Crystal	Functional	Remark	Schottky barrier height for electrons [eV]
ZrB12 on CdSe(0001)	ML-r²SCAN with HSE06 band edges	this method failed a lab check	-0.39
ZnO (10-10)–AuGa₂ interface	ML-r²SCAN with HSE06 band edges	this method failed a lab check	-0.10
O-terminated diamond (001)–Zr₅Si₃ interface	ML-r²SCAN with HSE06 band edges	this method failed a lab check	3.17
InP (110)–ZrRuSi interface	ML-r²SCAN with HSE06 band edges	this method failed a lab check	0.28
4H-SiC (000-1)–Hf₂Au interface	ML-r²SCAN with HSE06 band edges	this method failed a lab check	1.06
Si (110)–CaAl₂ interface, with Bi segregated at the interface	ML-r²SCAN with HSE06 band edges	this method failed a lab check	0.41
AlGaN₂ (0001)–Ir₂Si interface	ML-r²SCAN with HSE06 band edges	this method failed a lab check	2.06
CaSi on 4H-SiC(000-1)	ML-r²SCAN with HSE06 band edges	this method failed a lab check	2.42
GaAs (001)–Ta₂B interface	ML-r²SCAN with HSE06 band edges	this method failed a lab check	0.57
Pt3Sn on β-Ga2O3(100)	ML-r²SCAN with HSE06 band edges	this method failed a lab check	0.73
HfRu on InAlAs2(110)	ML-r²SCAN with HSE06 band edges	this method failed a lab check	0.44
AlGaN₂ (000-1)–LaSi interface	ML-r²SCAN with HSE06 band edges	this method failed a lab check	1.96
BP (001)–Ni₂In₃ interface	ML-r²SCAN with HSE06 band edges	this method failed a lab check	1.26
4H-SiC (0001)–Nb₃Ge interface	ML-r²SCAN with HSE06 band edges	this method failed a lab check	0.95
GaN (0001)–ScNiSi interface	ML-r²SCAN with HSE06 band edges	this method failed a lab check	0.96
C49-TiSi2 on SiGe(001)	ML-r²SCAN with HSE06 band edges	this method failed a lab check	0.65
GaN (0001)–Cu₂Sb interface	ML-r²SCAN with HSE06 band edges	this method failed a lab check	0.82
Si (001)–YAg interface	ML-r²SCAN with HSE06 band edges	this method failed a lab check	0.07
ScCu2Ga on Si(110), with segregated Se	ML-r²SCAN with HSE06 band edges	this method failed a lab check	0.31
Ge (110)–ScGa interface	ML-r²SCAN with HSE06 band edges	this method failed a lab check	0.45
MoPt2Si3 on ZnS(001)	ML-r²SCAN with HSE06 band edges	this method failed a lab check	1.54
Ti3AlC2 on diamond(111)	ML-r²SCAN with HSE06 band edges	this method failed a lab check	4.46
ZnO (10-10)–AuAl₂ interface	ML-r²SCAN with HSE06 band edges	this method failed a lab check	-0.30
InP (001)–NbRh interface	ML-r²SCAN with HSE06 band edges	this method failed a lab check	0.35